Machine-learning estimates for real and hypothetical materials.

Calculations on the (201) face of cubic NiH₆C₂ (space group Pm3̄, cubic) with ML-r2SCAN+rVV10 yield an E_vac − E_VBM of 4.29 eV. Calculations on dilute-limit Mn incorporation in Bi-II with ML-r2SCAN+rVV10 yield an enthalpy of solution from the pure element of 0.73 eV. Calculations on orthorhombic TlSr₂AlSe₅ (space group Ima2, orthorhombic) with ML-HSE yield a predicted bandgap energy of 1.16 eV. Calculations on glassy gallium-tellurium-selenium (45 at.% Ga, 44 at.% Te and 11 at.% Se) with an ML model of a learned potential yield a mass density (ρ) of 4.94 g cm⁻³. With ML-r²SCAN, we obtain for hexagonal Mn₅As₃ (space group P6₃/mcm, hexagonal) (remark: without LO-TO splitting) a highest phonon wavenumber at q = 0 (without LO–TO splitting) of 283 cm-1. Calculations on a CrTi/a-HfO₂ gate stack, with 2 interfacial O atoms per nm² with ML-r²SCAN (remark: a learned potential made the glass; this method failed a lab check) yield a WF_eff of 3.65 eV. Calculations on C on N's site in Sr2VN3 (space group C2/c) (in the growth that favours it most) with ML-r2SCAN with HSE06 band edges (remark: further charges may be stable) yield a ΔH_f (E_F = E_VBM + E_g/2) of 1.18 eV. With ML-DD-RSH-CAM with spin-orbit coupling, we obtain for rhombohedral Ta₄Zn₃Cd₂O₁₅ (space group R3̄, rhombohedral) a predicted bandgap energy of 5.82 eV. With ML-HSEsol, we obtain for monoclinic Al₆Hg₃Ge₂Te₆Se₂ (space group Cm, monoclinic) a high-frequency dielectric constant of 8.7. With ML-r2SCAN+rVV10 with HSE06 band edges, we obtain for ZrTe₂(0001) (P3̄m1)/Ag₄SiO₄(101) (P4₂/n) (remark: this method failed a lab check) an n-type barrier height of 1.11 eV. Calculations on rhombohedral CaNi₂(PO₄)₂ (space group R3̄, rhombohedral) with ML-HSE yield a predicted bandgap energy of 5.52 eV. Calculations on the Ba_Sr + Sr_Ba antisite pair in orthorhombic SrBaMgN₂ (space group Cmc2₁, orthorhombic) (charge: 0) with ML-r2SCAN+rVV10 yield a formation energy of a pair of neighbouring anti-site defects of 0.35 eV. With ML-r2SCAN+rVV10, we obtain for 1L-ZrS₂ on a Cd(0001) electrode a work of separation without relaxation of 0.59 J m⁻². With ML-HSE, we obtain for the hydrogen interstitial in tetragonal ZnSnSe₃ (space group I4̄2d, tetragonal) (remark: further charges may be stable) a donor level (1+/0) above E_v of 1.47 eV. With ML-r²SCAN, we obtain for cubic Sc₂RhIn (space group Fm3̄m, cubic) a formation energy from the elements of -0.67 eV atom⁻¹. Calculations on DyH₂(110) (Fm3̄m)/Ca₄Al₆O₁₃(100) (I4̄3m) with ML-r2SCAN+rVV10 with HSE06 band edges (remark: this method failed a lab check; 4f levels left out) yield an n-type barrier height of 0.45 eV. With ML-r2SCAN+rVV10, we obtain for amorphous Sb26Zn5Se69 (remark: a learned potential made the glass) a Young's modulus E of 19.9 GPa. With ML-r²SCAN, we obtain for amorphous Al30La26Zr23Hf21 oxide (remark: a learned potential made the glass) a static k value of 19.0. Calculations on rhombohedral Tb₂Nb₃Fe₁₄B₄Rh (space group R3, rhombohedral) with ML-GGA-PBEsol yield a bulk resistivity at room temperature of 91 μΩ cm. With ML-r2SCAN+rVV10, we obtain for bilayer FeC2N2S2 (remark: this method failed a lab check) an interfacial work of separation of 0.217 J m⁻². With ML-r²SCAN, we obtain for NiO2 (space group P3121) a mean linear CTE at 300 K of 7.6 ppm/°C. Calculations on the (112̄0) face of hexagonal K₂In₂Se₃ (space group P6₃22, hexagonal) with ML-r²SCAN yield an E_vac − E_VBM of 4.09 eV. With ML-r2SCAN with HSE06's shift, we obtain for glassy (La₀.₅₆Ga₀.₂₈Y₀.₁₆)₂O₃ (remark: a learned potential made the glass; this method failed a lab check) a predicted band gap energy by the Tauc method of 4.95 eV. Calculations on orthorhombic BaMg₂S₃ (space group Cmcm, orthorhombic) with ML-rev-vdW-DF2 yield a formation energy from the elements of -1.73 eV atom⁻¹. With ML-r²SCAN, we obtain for monoclinic ScMg₂Ga (space group Cm, monoclinic) a predicted bandgap energy of 0.00 eV. Calculations on 1L-TiS₃ on an Al(100) electrode with ML-r2SCAN+rVV10 yield a work of separation without relaxation of 2.41 J m⁻². Calculations on glassy hafnium-silicon-tellurium-selenium (22 at.% Hf, 13 at.% Si, 28 at.% Te and 37 at.% Se) with ML-r2SCAN+rVV10 (remark: a learned potential made the glass) yield a per-atom formation energy of -0.67 eV atom⁻¹. Calculations on the (101) face of monoclinic KSrSiO₃(OH) (space group P2₁, monoclinic) with ML-r²SCAN yield an E_vac − E_VBM of 4.64 eV. Calculations on glassy Si₃₀.₁Sr₁₃.₅O₂₁.₄N₃₄.₉ with ML-r2SCAN with HSE06's shift (remark: a learned potential made the glass; this method failed a lab check) yield a predicted band gap energy by the Tauc method of 4.48 eV. With ML-r²SCAN, we obtain for the (312) face of tetragonal Th₂Y (space group I4/mcm, tetragonal) a work function φ of 3.27 eV. Calculations on tetragonal RuRhPd (space group P4/nmm, tetragonal) with ML-r²SCAN yield a bulk modulus B of 255 GPa. Calculations on triclinic La₄WMn₅O₁₈ (space group P1, triclinic) with ML-r²SCAN yield a modulus of elasticity in shear of 75 GPa.